Surrogate-model predictions

ML-r2SCAN+rVV10 run on Im-3m Mo(110) on I4/mmm Ba2SnO4(001) (remark: this method failed a lab check: work of separation) finished: interface separation energy = 0.82 J/m2